At the ML-r2SCAN+rVV10 level, 54.1ZrO₂-35.4HfO₂-10.5Y₂O₃ glass (mol%) (remark: a learned potential made the glass) shows a formation energy of -3.74 eV per atom.
According to ML-r2SCAN+rVV10, As₂₇Ga₅₄Te₁₉ glass (remark: a learned potential made the glass) has a formation energy of -0.14 eV per atom.
According to ML-r²SCAN, Zr₄₆B₄₁Mo₁₃ glass (remark: a learned potential made the glass) has a formation energy of -0.30 eV per atom.
At the ML-r²SCAN level, amorphous Fe74B19P7 (remark: a learned potential made the glass) shows a formation energy of -0.03 eV per atom.
At the ML-r2SCAN+rVV10 level, Si₃₆H₃₁Co₃₃ glass (ρ = 3.081 g/cm³) (remark: a learned potential made the glass) shows a formation energy of 0.12 eV per atom.
According to ML-r2SCAN+rVV10, amorphous In10S67Te23 (remark: a learned potential made the glass) has a formation energy of -0.04 eV per atom.
At the ML-r2SCAN+rVV10 level, amorphous Nb42Zr35Al18Ta5 oxide (remark: a learned potential made the glass) shows a formation energy of -3.19 eV per atom.
At the ML-r²SCAN level, Ni₇₉P₂₁ glass (remark: a learned potential made the glass) shows a formation energy of -0.28 eV per atom.